C$_{8}$Br$_{12}$Ag$_{2}$ (C2/c, monoclinic)
functional: ML-r2SCAN+rVV10
predicted band-gap deformation potential dE_g/d ln V: 0.57 eV

MgZn$_{12}$S$_{4}$O$_{9}$ (F$\bar{4}$3m, cubic)
functional: ML-r²SCAN
predicted band-gap deformation potential dE_g/d ln V: -2.92 eV

CaAg$_{2}$GeS$_{4}$ (I222, orthorhombic)
functional: ML-r²SCAN
predicted band-gap deformation potential dE_g/d ln V: 2.87 eV

KCoCl$_{3}$ (P6$_{3}$/mmc, hexagonal)
functional: ML-r2SCAN+U+rVV10
predicted band-gap deformation potential dE_g/d ln V: 1.40 eV

Cu3PdO4 (I-4m2)
functional: ML-r2SCAN+U
predicted band-gap deformation potential dE_g/d ln V: -0.45 eV

BeZnO$_{2}$ (Pna2$_{1}$, orthorhombic)
functional: ML-r²SCAN
predicted band-gap deformation potential dE_g/d ln V: -4.28 eV

NdHO (P4/nmm, tetragonal)
functional: ML-r2SCAN+rVV10
remark: 4f levels left out
predicted band-gap deformation potential dE_g/d ln V: 1.14 eV

RbNa$_{3}$TiO$_{4}$ (P$\bar{1}$, triclinic)
functional: ML-r²SCAN
predicted band-gap deformation potential dE_g/d ln V: -4.11 eV

Cu2ZrTeS2 (C2/m)
functional: ML-r²SCAN
predicted band-gap deformation potential dE_g/d ln V: 2.19 eV

TiVRhGa (F-43m)
functional: ML-r²SCAN
predicted band-gap deformation potential dE_g/d ln V: 0.56 eV

Tl$_{4}$SnO$_{4}$ (P2$_{1}$, monoclinic)
functional: ML-r2SCAN+rVV10
predicted band-gap deformation potential dE_g/d ln V: 2.11 eV

CdMgO$_{2}$ (R3m, rhombohedral)
functional: ML-r²SCAN
predicted band-gap deformation potential dE_g/d ln V: -1.10 eV

Na$_{2}$Pb$_{3}$S$_{3}$O$_{14}$ (P3$_{1}$, trigonal)
functional: ML-r²SCAN
predicted band-gap deformation potential dE_g/d ln V: -1.80 eV

Ni5Nb6TeO24 (R3)
functional: ML-r2SCAN+U
predicted band-gap deformation potential dE_g/d ln V: -0.52 eV

Na$_{2}$MnF$_{6}$ (P6$_{3}$mc, hexagonal)
functional: ML-r2SCAN+U
predicted band-gap deformation potential dE_g/d ln V: -0.43 eV

NiMo$_{2}$O$_{7}$ (P$\bar{3}$, trigonal)
functional: ML-r2SCAN+U
predicted band-gap deformation potential dE_g/d ln V: 1.28 eV

TiVO$_{4}$ (P2$_{1}$/c, monoclinic)
functional: ML-r2SCAN+U+rVV10
predicted band-gap deformation potential dE_g/d ln V: 1.67 eV

K$_{4}$La$_{7}$AlV$_{4}$O$_{24}$ (P$\bar{1}$, triclinic)
functional: ML-r²SCAN
predicted band-gap deformation potential dE_g/d ln V: 0.80 eV

KTlSbF5 (Cmcm)
functional: ML-r²SCAN
predicted band-gap deformation potential dE_g/d ln V: 0.81 eV

Sr$_{2}$AuScO$_{4}$ (P4/mmm, tetragonal)
functional: ML-r²SCAN
predicted band-gap deformation potential dE_g/d ln V: 0.05 eV

C13H12AlCl3N2 (P-1, No. 2)
functional: ML-r2SCAN+rVV10
predicted band-gap deformation potential dE_g/d ln V: 1.21 eV

K$_{4}$SnSe$_{4}$ (P$\bar{4}$2$_{1}$c, tetragonal)
functional: ML-r2SCAN+rVV10
predicted band-gap deformation potential dE_g/d ln V: -1.07 eV

BaLa$_{2}$O$_{4}$ (Cmcm, orthorhombic)
functional: ML-r²SCAN
predicted band-gap deformation potential dE_g/d ln V: 2.80 eV

KHS$_{2}$O$_{7}$ (P2$_{1}$/c, monoclinic)
functional: ML-r²SCAN
predicted band-gap deformation potential dE_g/d ln V: -2.00 eV